Predictions of a model fitted to DFT for materials that may not exist

According to ML-r2SCAN+rVV10, the Ru(10-11)–WSi2N4 monolayer interface has an unrelaxed work of separation W_sep of 0.61 J m-2.

At the ML-r2SCAN+rVV10 level, the As(01-12)–α-In2Se3 monolayer (tetrahedral In down) interface shows an unrelaxed work of separation W_sep of 0.28 J m-2.

At the ML-r2SCAN+rVV10 level, the RuO2(110)–α-In2Se3 monolayer (octahedral In down) interface shows an unrelaxed work of separation W_sep of 0.48 J m-2.

At the ML-r2SCAN+rVV10 level, monolayer MoS2 on W(110) shows an unrelaxed work of separation W_sep of 1.91 J m-2.